Estimates, from a fitted model

# ML-estimated energy gap [eV]
Ge0.29Sn0.71S 1.3
La0.95Sc0.05N0.99 1.4
Cr0.1Re2.9Te4Cl 0.78
HgTeO4 2.5
Ba2H5Cl 4.3
Nd0.25Y0.75ClO 5.3
AlBi3TeO9 3.0
orthorhombic Ba2HgSe3 (space group Pnma) 2.0